| Crystal | Space group | System | Functional | Remark | Result |
|---|---|---|---|---|---|
| rhombohedral ordered PbTe0.2S0.8(0001) slab | R-3m | - | ML-r2SCAN+rVV10 | - | surface energy 0.40 J m-2 |
| ZrSc15Ti7N16 | P-3 | - | ML-r2SCAN | - | E_f -1.77 eV per atom |
| glassy Mg0.4Sn0.31Ge0.29O1.6 | - | - | ML-r2SCAN | a learned potential made the glass | static dielectric constant ε0 11.4 |
| monolayer GeSe in contact with NiAl(110) | - | - | ML-r2SCAN+rVV10 with HSE06 band edges | this method failed a lab check | electron Schottky barrier 1.04 eV |
| LuCu2RhS2I2 | R3m | - | ML-r2SCAN+rVV10 | - | incompressibility 56 GPa |
| Li18Cd11Sn9SbHS39 | P1 | neutral Cd vacancy, Cd-rich | ML-r2SCAN | - | defect formation enthalpy ΔHf 1.78 eV |
| monoclinic Na5Al10Nb3V2N20(10-3) slab | P21 | - | ML-r2SCAN | - | ionization potential (IP) 4.06 eV |
| interface of Sr0.5Pb0.5ZrO3 with BiInO3 (substrate: La0.5Bi0.5Al0.25In0.75O3(001)) | - | - | an ML model of a dielectric-dependent hybrid with spin–orbit coupling | this method failed a lab check | valence band lineup (Sr0.5Pb0.5ZrO3 measured from BiInO3) 0.11 eV |